1. pyrite-type magnesium fluoride(110), from the bulk band edges: ML-HSE valence band maximum below the vacuum level 10.13 eV
2. Tl4PbTeBr8(010) (space group Pmn2_1), from the bulk band edges: ML-HSE valence band maximum below the vacuum level 6.25 eV
3. BaCaSi(011) (space group Pnma), from the bulk band edges: ML-r²SCAN valence band maximum below the vacuum level 2.32 eV
4. Ba3Pb2O7(001) (space group I4/mmm), from the bulk band edges: ML-HSE valence band maximum below the vacuum level 4.80 eV
5. LiBaTeF (space group P4/nmm), (100) surface, from the bulk band edges: ML-HSE valence band maximum below the vacuum level 4.61 eV
6. TlSr4Sb3O(112) (space group I4/mcm), from the bulk band edges: ML-r2SCAN+rVV10 valence band maximum below the vacuum level 2.72 eV
7. RbTi2N3(110) (space group Cmc2_1), from the bulk band edges: ML-HSE valence band maximum below the vacuum level 3.48 eV
8. Cu2WO4(001) (space group P-1), from the bulk band edges: ML-r2SCAN+U valence band maximum below the vacuum level 5.62 eV
9. Ca3(AlO3)As(10-13) (space group P6_3/mmc), from the bulk band edges: ML-HSE valence band maximum below the vacuum level 3.63 eV
10. PbYBi3Si3O13(10-10) (space group P6_3), from the bulk band edges: ML-r²SCAN valence band maximum below the vacuum level 6.77 eV
11. BiSb3Te6 (space group R-3m), (11-20) surface, from the bulk band edges: ML-r2SCAN+rVV10 valence band maximum below the vacuum level 4.70 eV
12. IrPSe(100) (space group P2_1/c), from the bulk band edges: ML-r²SCAN valence band maximum below the vacuum level 5.61 eV
13. ScInO3(11-20) (space group R-3), from the bulk band edges: ML-r²SCAN valence band maximum below the vacuum level 7.25 eV
14. CsCdSb (space group Pnma), (100) surface, from the bulk band edges: ML-r2SCAN+rVV10 valence band maximum below the vacuum level 1.84 eV
15. VP2O7(001) (space group P2_1), from the bulk band edges: ML-HSE valence band maximum below the vacuum level 9.94 eV
16. Na2Se (space group Fm-3m), (100) surface, from the bulk band edges: ML-r²SCAN valence band maximum below the vacuum level 4.26 eV